{"formula": "GaAs", "sg": "F-43m", "case": "Cu on Ga's site", "xc": "an ML model of the study of a defect (r2SCAN, against HSE06's band edges)", "remark": "further charges may be stable", "defect formation energy at mid-gap under the most favorable growth conditions [eV]": 0.72}
{"formula": "ordered KZnAs0.5P0.5", "sg": "No. 187", "case": "point defect Cr_Zn, under the most favorable growth conditions for the defect", "xc": "ML-r2SCAN+rVV10 with HSE06 band edges", "remark": "further charges may be stable", "defect formation energy at mid-gap [eV]": 0.71}
{"formula": "Ca1 F2", "sg": "No. 62", "case": "point defect O_F, under the most favorable growth conditions for the defect", "xc": "ML-r2SCAN with HSE06 band edges", "remark": "further charges may be stable", "defect formation energy at mid-gap [eV]": 0.81}
{"formula": "As2 Ga2 Li8 S3", "sg": "No. 164", "case": "point defect Ge_As, under the most favorable growth conditions for the defect", "xc": "ML-r2SCAN with HSE06 band edges", "remark": "further charges may be stable", "defect formation energy at mid-gap [eV]": 0.42}
{"formula": "Bi1 Sb1 Te3", "sg": "No. 10", "case": "point defect Mg_i", "xc": "an ML model of the study of a defect (r2SCAN+rVV10, against HSE06's band edges)", "remark": "further charges may be stable", "defect formation energy at mid-gap under the most favorable growth conditions [eV]": 1.08}
{"formula": "As8 Sc1 Tl7", "sg": "No. 216", "case": "point defect As_Tl", "xc": "an ML model of the study of a defect (r2SCAN+rVV10, against HSE06's band edges)", "remark": "further charges may be stable", "defect formation energy at mid-gap under the most favorable growth conditions [eV]": 0.66}
{"formula": "Sr3La3SiAg3Te11", "sg": "P1", "case": "Er on Ag's site, in the growth that favours it most", "xc": "ML-r2SCAN+rVV10 with HSE06 band edges", "remark": "further charges may be stable", "defect formation energy at mid-gap [eV]": 1.97}
{"formula": "Hg1 Na2 O2", "sg": "No. 139", "case": "point defect Cl_O, under the most favorable growth conditions for the defect", "xc": "ML-r2SCAN with HSE06 band edges", "remark": "further charges may be stable", "defect formation energy at mid-gap [eV]": 1.93}
{"formula": "Ag1 Cu1 S1", "sg": "No. 62", "case": "point defect Cl_S, under the most favorable growth conditions for the defect", "xc": "ML-r2SCAN with HSE06 band edges", "remark": "further charges may be stable", "defect formation energy at mid-gap [eV]": 1.30}
{"formula": "Ge1 O4 Sm1 Zn1", "sg": "No. 15", "case": "point defect Ge_i, under the most favorable growth conditions for the defect", "xc": "ML-r2SCAN with HSE06 band edges", "remark": "further charges may be stable", "defect formation energy at mid-gap [eV]": 2.87}
{"formula": "Li3InSe2Cl2", "sg": "P-4m2", "case": "S on Cl's site", "xc": "an ML model of the study of a defect (r2SCAN+rVV10, against HSE06's band edges)", "remark": "further charges may be stable", "defect formation energy at mid-gap under the most favorable growth conditions [eV]": 0.97}
{"formula": "In2 O4 Sr1", "sg": "No. 227", "case": "point defect V_In, under the most favorable growth conditions for the defect", "xc": "ML-r2SCAN with HSE06 band edges", "remark": "further charges may be stable", "defect formation energy at mid-gap [eV]": 5.16}
{"formula": "MgO", "sg": "F-43m", "case": "Co on Mg's site, in the growth that favours it most", "xc": "ML-r2SCAN with HSE06 band edges", "remark": "further charges may be stable", "defect formation energy at mid-gap [eV]": 0.41}
{"formula": "N2 O3 Ti3", "sg": "No. 63", "case": "point defect H_i, under the most favorable growth conditions for the defect", "xc": "ML-r2SCAN with HSE06 band edges", "remark": "further charges may be stable", "defect formation energy at mid-gap [eV]": 0.23}
{"formula": "Mg1 O5 Sn2", "sg": "No. 63", "case": "point defect O_i, under the most favorable growth conditions for the defect", "xc": "ML-r2SCAN with HSE06 band edges", "remark": "further charges may be stable", "defect formation energy at mid-gap [eV]": 2.66}
{"formula": "chalcopyrite AgInTe2", "case": "point defect F_i, under the most favorable growth conditions for the defect", "xc": "ML-r2SCAN+rVV10 with HSE06 band edges", "remark": "further charges may be stable", "defect formation energy at mid-gap [eV]": 0.77}
{"formula": "F5 Ga1 Zr1", "sg": "No. 14", "case": "point defect H_i, under the most favorable growth conditions for the defect", "xc": "ML-r2SCAN with HSE06 band edges", "remark": "further charges may be stable", "defect formation energy at mid-gap [eV]": 1.57}
{"formula": "schafarzikite-type ZnSb2O4", "case": "point defect P_Zn, under the most favorable growth conditions for the defect", "xc": "ML-r2SCAN with HSE06 band edges", "remark": "further charges may be stable", "defect formation energy at mid-gap [eV]": 1.19}
{"formula": "Cd3 S2 Se1", "sg": "No. 43", "case": "point defect Se_i, under the most favorable growth conditions for the defect", "xc": "ML-r2SCAN+rVV10 with HSE06 band edges", "remark": "further charges may be stable", "defect formation energy at mid-gap [eV]": 1.64}
{"formula": "Ba1 N2 Te2 W2", "sg": "No. 60", "case": "point defect Y_Ba, under the most favorable growth conditions for the defect", "xc": "ML-r2SCAN with HSE06 band edges", "remark": "further charges may be stable", "defect formation energy at mid-gap [eV]": 1.41}
{"formula": "In1 O6 Y3", "sg": "No. 148", "case": "point defect H_i, under the most favorable growth conditions for the defect", "xc": "ML-r2SCAN with HSE06 band edges", "remark": "further charges may be stable", "defect formation energy at mid-gap [eV]": 0.91}
{"formula": "Hf1 Mg6 O8", "sg": "No. 225", "case": "point defect Mg_Hf, under the most favorable growth conditions for the defect", "xc": "ML-r2SCAN with HSE06 band edges", "remark": "further charges may be stable", "defect formation energy at mid-gap [eV]": -0.08}
{"formula": "Ba1 Pd2 S4", "sg": "No. 11", "case": "point defect P_S, under the most favorable growth conditions for the defect", "xc": "ML-r2SCAN with HSE06 band edges", "remark": "further charges may be stable", "defect formation energy at mid-gap [eV]": 1.66}
{"formula": "C17H12I2N2O2", "sg": "No. 5", "case": "point defect O_i, under the most favorable growth conditions for the defect", "xc": "ML-r2SCAN with HSE06 band edges", "remark": "further charges may be stable", "defect formation energy at mid-gap [eV]": 1.49}
{"formula": "B1 Cl2 Hg2 O3 Rb1", "sg": "No. 155", "case": "point defect V_O, under the most favorable growth conditions for the defect", "xc": "ML-r2SCAN with HSE06 band edges", "remark": "further charges may be stable", "defect formation energy at mid-gap [eV]": 1.67}
{"formula": "ordered In0.5Ga0.5S", "sg": "No. 63", "case": "point defect V_In, under the most favorable growth conditions for the defect", "xc": "ML-r2SCAN+rVV10 with HSE06 band edges", "remark": "further charges may be stable", "defect formation energy at mid-gap [eV]": 0.61}
{"formula": "Ba3 O8 P2", "sg": "No. 166", "case": "point defect H_i, under the most favorable growth conditions for the defect", "xc": "ML-r2SCAN with HSE06 band edges", "remark": "further charges may be stable", "defect formation energy at mid-gap [eV]": 1.62}
{"formula": "C1 La2 N2 O2", "sg": "No. 194", "case": "point defect V_N, under the most favorable growth conditions for the defect", "xc": "ML-r2SCAN with HSE06 band edges", "remark": "further charges may be stable", "defect formation energy at mid-gap [eV]": 0.25}
{"formula": "As2 Ba1 Ge1 O8", "sg": "No. 12", "case": "point defect Cl_O, under the most favorable growth conditions for the defect", "xc": "ML-r2SCAN with HSE06 band edges", "remark": "further charges may be stable", "defect formation energy at mid-gap [eV]": 1.59}
{"formula": "Bi6Mg16O25", "sg": "C2/m", "case": "interstitial Co", "xc": "an ML model of the study of a defect (r2SCAN, against HSE06's band edges)", "remark": "further charges may be stable", "defect formation energy at mid-gap under the most favorable growth conditions [eV]": 2.65}
{"formula": "Se1 Si2", "sg": "No. 180", "case": "point defect In_Si, under the most favorable growth conditions for the defect", "xc": "ML-r2SCAN with HSE06 band edges", "remark": "further charges may be stable", "defect formation energy at mid-gap [eV]": 1.22}
{"formula": "Ir3 Mg1 Sb3 Ta2", "sg": "No. 9", "case": "point defect Te_Sb, under the most favorable growth conditions for the defect", "xc": "ML-r2SCAN with HSE06 band edges", "remark": "further charges may be stable", "defect formation energy at mid-gap [eV]": 0.91}